Machine-learning estimates, not calculations

Formula  Theory  Remark  Work of separation [J/m²]
AgMg(110)/rhombohedral oxyfluoride-type YOF(0001) interface  surrogate r2SCAN+rVV10  this method failed a lab check: a work of adhesion's change between two substrates  0.59
Sr3GeO(100) (Pnma) grown on Sr2Nb2O7(010) (Cmc21)  surrogate r2SCAN+rVV10  -  1.14
ScPt3(110) (Pm-3m) grown on Zn(0001) (P63/mmc)  surrogate r2SCAN+rVV10  -  3.5
Rh(100) (Fm-3m) grown on BaMoO4(001) (I41/a)  surrogate r2SCAN+rVV10  this method failed a lab check: work of separation  1.03
F-43m NiMnSb(110) on F-43m GaAs(110)  surrogate r2SCAN+rVV10  this method failed a lab check: work of separation  1.86
NbAu2(10-10) (P6/mmm) grown on RbHoSe2(10-14) (R-3m)  surrogate r2SCAN+rVV10  this method failed a lab check: work of separation  1.8
I4/mcm Zr2Si(101) on P-6m2 MoC(10-10)  surrogate r2SCAN+rVV10  -  3.91
Th(100) (Fm-3m) grown on TbMg(100) (Pm-3m)  surrogate r2SCAN+rVV10  -  2.04
FeB(210) (Pnma) grown on Nb2Se(001) (C2/m)  surrogate r2SCAN+rVV10  -  1.77
RhTe(10-10) (P63/mmc) grown on Ba3P2O8(0001) (R-3m)  surrogate r2SCAN+rVV10  this method failed a lab check: work of separation  0.29
Nb3B2(110) (P4/mbm) grown on Zr2InN(0001) (P63/mmc)  surrogate r2SCAN+rVV10  -  4.9
Ge3N4(10-10) (P31c) grown on Ag3PO4(110) (P-43n)  surrogate r2SCAN+rVV10  -  1.76
TiO(001) (C2/m) grown on TiAl(101) (P4/mmm)  surrogate r2SCAN+rVV10  -  2.56
Immm CsS(011) on R-3m MgCN2(01-12)  surrogate r2SCAN+rVV10  -  0.26
InGaP2(112) (P-4m2) [zincblende (110)] grown on Ca3BiN(110) (Pm-3m)  surrogate r2SCAN+rVV10  -  0.89
ZrRh3(111) (Pm-3m) grown on YbPd(111) (Pm-3m)  surrogate r2SCAN+rVV10  -  3.14
Fm-3m ThSe(100) on P63/mmc Ti(0001)  surrogate r2SCAN+rVV10  -  2.32
I4/mmm Na2HgO2(001) on P2/c ZnWO4(010)  surrogate r2SCAN+rVV10  -  0.74
FePt(001) (P4/mmm) grown on ErAs(100) (Fm-3m)  surrogate r2SCAN+rVV10  -  2.61
NbP(101) (I41md) grown on TaAs2(20-1) (C2/m)  surrogate r2SCAN+rVV10  -  2.14
I4/mmm Mn2Au(001) on I-43d Cu15Si4(110)  surrogate r2SCAN+rVV10  -  2.98
Nb(110) on In2O3(11−20) (corundum structure)  surrogate r2SCAN+rVV10  this method failed a lab check: a work of adhesion's change between two substrates  3.6
Pbcn MgNb2O6(100) on I-42d CuBS2(103)  surrogate r2SCAN+rVV10  -  0.83
Ti6Ge5(010) (Ibam) grown on Fe(110) (Im-3m)  surrogate r2SCAN+rVV10  -  3.86